monoclinic K2Ce2ScO6 [C2/m]
functional: ML-r2SCAN+rVV10
states at Fermi level: 0.73 per eV per atom

Ti2MnCuAl4 [P4/mmm]
functional: ML-PBEsol
size of the spin polarisation at Fermi level: 0.6 %